Machine-learning estimates, not calculations

Formula & Functional & Work of interfacial separation [J/m^2] \\
\hline
I41/a CaWO4(112) on I41/a CaZnF4(112) & estimated r²SCAN+rVV10 & 1.3 \\
IrGe(011)/AcH$_{2}$(111) interface & estimated r²SCAN+rVV10 & 2.2 \\
Mg(0001)/NbSi$_{2}$(0001) interface & estimated r²SCAN+rVV10 & 2 \\
CaIn2P2 (0001) [P63/mmc] with a Rb2PtCl6 (110) [Fm-3m] overlayer & estimated r²SCAN+rVV10 & 0.6 \\